Surrogate-model predictions

crystal  method  remark  work of interfacial separation [J m-2]
V (110) [Im3̄m]/TaN (101̄0) [P6̄2m] stack  estimated r2SCAN+rVV10  -  5.2
Li₃P (101̄0) [P6₃/mmc]/Cu₂CdSnTe₄ (101) [I4̄2m] stack  estimated r2SCAN+rVV10  -  0.8
MnPt (001) [P4/mmm]/InP (100) [F4̄3m] stack  estimated r2SCAN+rVV10  this method failed a lab check: work of separation  2.4
Ag (100) [Fm3̄m]/Sc₃InN (100) [Pm3̄m] stack  estimated r2SCAN+rVV10  -  2.1
Nb₂GaC (0001) [P6₃/mmc]/Yb (111) [Fm3̄m] stack  estimated r2SCAN+rVV10  -  2.7
YGe₃ (010) [Cmcm]/Te (101̄0) [P3₁21] stack  estimated r2SCAN+rVV10  this method failed a lab check: work of separation  1.8
Sr₃Ti₂O₇ (001) [I4/mmm]/PbI₂ (0001) [P6₃mc] [4H polytype] stack  estimated r2SCAN+rVV10  -  0.3
ThCl₄ (101) [I4₁/amd]/BaPdS₂ (110) [Cmcm] stack  estimated r2SCAN+rVV10  -  0.3
CuAl (101̄) [C2/m]/Sm₂O₂S (011̄1) [P3̄m1] stack  estimated r2SCAN+rVV10  this method failed a lab check: work of separation  1.2
Ru₅Si₃ (110) [Pbam]/ThRh₃ (110) [Pm3̄m] stack  estimated r2SCAN+rVV10  -  4.9
Au (100) [Fm3̄m]/CuSe₂ (010) [Pnnm] stack  estimated r2SCAN+rVV10  -  1
K₃Bi (0001) [P6₃/mmc]/InF₃ (0001) [R3̄c] stack  estimated r2SCAN+rVV10  -  1.2